A fitted model's guesses for possibly hypothetical materials (not simulated directly):

Within ML-HSE06 + SOC, the junction between InP and Al0.875Ga0.125As0.75Sb0.25 grown on Al0.8125Ga0.1875As(001) (remark: this method failed a lab check) is found to have a valence band offset ΔEv (positive if lower in Al0.875Ga0.125As0.75Sb0.25) of -0.3 eV.

Within ML-r²SCAN+rVV10, Rb2GdThO3N (Pm) is found to have a bulk modulus B0 of 86 GPa.

Within ML-r²SCAN+rVV10, Fm-3m PtIn2(111) on Fm-3m TbN(100) (remark: this method failed a lab check) is found to have a work of separation (WoS) of 1.1 J/m2.

Within ML-r²SCAN+rVV10, the (112) surface of TaIrSi (Pnma) is found to have a vacuum work function of 4.8 eV.

Within ML-r2SCAN, Zr2In4Se3S3 (P21) is found to have a static dielectric constant of 46.

Within ML-r²SCAN+rVV10 with HSE06 band edges, a fcc Cu(100)/antifluorite Na2Te(111) Schottky contact, fit 2 (remark: this method failed a lab check) is found to have a φBn of 0.4 eV.

Na12Tm2Pa3CrO18 (C2) was studied in ML-r²SCAN+U, where its me* equals 24 m₀.

Ba2InBiP (P21/m) was studied in ML-r²SCAN+rVV10, where its estimated bandgap energy equals 0.0 eV.